formula	space group	method	result
Ca1 Ge2 O7 Zr1	C2, monoclinic	ML-r2SCAN meta-GGA	optical permittivity ε_opt 3.43
S1 Sc2 Te2	Imm2, orthorhombic	ML-HSE06 hybrid DFT	optical permittivity ε_opt 9.2
PaAlSnSeO7	Pbca	ML-r2SCAN meta-GGA	ion-clamped dielectric constant (r²SCAN) 4.40
Dy1 Ge14 K7 O25 S1	P-3m1, trigonal	ML-HSE06 hybrid DFT	optical permittivity ε_opt 3.13
Br7 S1 Sb3	Cm, monoclinic	ML-r2SCAN+rVV10 and HSE06	optical permittivity ε_opt 5.64
S3 Sb1 Tl3	R3m, rhombohedral	ML-r2SCAN meta-GGA	ion-clamped dielectric constant (r²SCAN) 8.8
Mg1 N4 Ta2	Cmcm, orthorhombic	ML-r2SCAN meta-GGA	ion-clamped dielectric constant (r²SCAN) 10.1
Br2 F13 Sr3 Tb1	C2/c, monoclinic	ML-HSE06 hybrid DFT	optical permittivity ε_opt 2.46
Co4 Cr2 Lu1 O12 Ru1	P-1, triclinic	ML-HSE06 hybrid DFT	optical permittivity ε_opt 6.27
F18 Mg1 Ni6 Zn2	P4/mmm, tetragonal	ML-HSE06 hybrid DFT	optical permittivity ε_opt 2.35
Cu3MgScSe4	P-43m	ML-HSE06 hybrid DFT	optical permittivity ε_opt 6.12
Ir1 O6 Pt1 Zn1	P-31c, trigonal	ML-HSE06 hybrid DFT	optical permittivity ε_opt 11.3
Ca3 Mn2 O16 P4 Zn1	P2/c, monoclinic	ML-HSE06 hybrid DFT	optical permittivity ε_opt 2.78
Cu1 Li2 P1 Se4	I-4, tetragonal	ML-r2SCAN meta-GGA	ion-clamped dielectric constant (r²SCAN) 6.39
Bi1 Sb1	F-43m, cubic	ML-r2SCAN meta-GGA	ion-clamped dielectric constant (r²SCAN) 29.1
Ac6 Mo2 O18 W1	Immm, orthorhombic	ML-r2SCAN meta-GGA	optical permittivity ε_opt 4.45
TiTa2O7	Cm	ML-r2SCAN meta-GGA	ion-clamped dielectric constant (r²SCAN) 5.06
K2 O1 Sr2 Te2	I4/mmm, tetragonal	ML-r2SCAN meta-GGA	ion-clamped dielectric constant (r²SCAN) 4.17
Mn2 O7 Si2	P-1, triclinic	ML-r2SCAN+U and HSE06	optical permittivity ε_opt 3.51
Al1 Ni1 O2	P21/m, monoclinic	ML-HSE06 hybrid DFT	optical permittivity ε_opt 4.96
C2 Cr1 O4	C2/c, monoclinic	ML-HSE06 hybrid DFT	optical permittivity ε_opt 2.87
Cs2Pb(SO4)2	R-3m	ML-r2SCAN meta-GGA	ion-clamped dielectric constant (r²SCAN) 2.88
Ba2Y2Si2O9	P21/c	ML-HSE06 hybrid DFT	optical permittivity ε_opt 3.17
Ba1 Gd2 O6 Pt1	P21/c, monoclinic	ML-r2SCAN meta-GGA	optical permittivity ε_opt 5.03